ML estimates for materials that may not exist (not calculations).

| crystal | symmetry | functional | largest atomic magnetic moment [μB] |
|---|---|---|---|
| Li6Fe2CuO6 | Ibam | ML-r2SCAN+U | 3.62 |